Read every value below as a machine-learned estimate of what the stated method would give, not as a calculation or measurement. Some random noise has been added.

The estimated HSE06 pair binding energy (energy of the isolated neutral defects minus that of the neutral pair) for the 1NN complex of one W atom in an interstitial position with an extra Zr atom between lattice sites in Si (Fd-3m) is 1.29 eV.
The estimated HSE06 binding energy of the added interstitial for a vacancy decorated with one Be on adjacent substitutional sites in silicon after capturing the Ag_i defect (remark: all defects neutral) is 4.4 eV.
Method: estimated HSE06; property: total neutral-cluster binding energy; structure: a vacancy whose nearest neighbours include two P and one In in Ge; value: 3.85 eV.
The estimated HSE06 result for the neutral binding energy (referenced to the two isolated neutral defects, positive if pairing is favoured) of a defect pair in Si with a single S interstitial next to La on the Si sublattice is 2.46 eV.
Method: estimated HSE06; property: neutral complex binding energy; structure: an extra Al atom between lattice sites and Ca at a site normally held by Ge on neighbouring sites in germanium; value: 2.31 eV.
Using estimated HSE06, we find that the neutral-pair binding energy for a defect pair in SiGe (F-43m) with Li occupying one Si site next to As occupying one Si site is 1.65 eV.
The total binding energy (energy released on assembling the neutral cluster from isolated neutral defects) obtained with estimated HSE06 for the dopant-decorated vacancy AlCV in silicon is 1.75 eV.
